ML-r2SCAN gives ordered Zr0.5Ti0.5Sc2 (Cmcm, No. 63) an ω_p of 2.11 eV. ML-r2SCAN predicts that La3Cu2In3 (C2/m) has an ω_p of 2.89 eV. ML-r2SCAN predicts that Hf3Al3C (Fd-3m, No. 227) has an ω_p of 2.28 eV. ML-r2SCAN+rVV10 predicts that VGaSe4 (C2/m) has an ω_p of 1.64 eV. ML-r2SCAN predicts that Ga3Pt4Au2 (C2/m, No. 12) has an ω_p of 5.53 eV. ML-r2SCAN predicts that Zr3MoGa2C2 (P3m1, No. 156) has an ω_p of 3.18 eV. ML-r2SCAN+rVV10, from the Fermi surface predicts that ZrIn2FeTe2 (P4mm, No. 99) has an average plasma frequency ω_p of 2.43 eV. ML-r2SCAN predicts that Mg2In6P (C2/m, No. 12) has an ω_p of 5.68 eV. ML-r2SCAN predicts that Ba3Mg3Sc9Zn4Rh14 (Cm, No. 8) has an ω_p of 2.57 eV. ML-r2SCAN gives GeV2S7 (P-3m1, No. 164) an ω_p of 1.65 eV. ML-r2SCAN predicts that Li3Au5 (Cmmm) has an ω_p of 6.23 eV. ML-r2SCAN predicts that Ir6Au5P (Immm, No. 71) has an ω_p of 4.53 eV. ML-r2SCAN gives Sr4IrAu (P4/mmm, No. 123) an ω_p of 2.20 eV. ML-r2SCAN predicts that Ti3Cu3P6S (P63/mmc, No. 194) has an ω_p of 2.91 eV. ML-r2SCAN+rVV10, from the Fermi surface predicts that Hf3Sc3Pd4 (Pbca, No. 61) has an average plasma frequency ω_p of 1.85 eV. ML-r2SCAN, from the Fermi surface predicts that Hf5Se2S6 (Fm-3m, No. 225) has an average plasma frequency ω_p of 3.36 eV.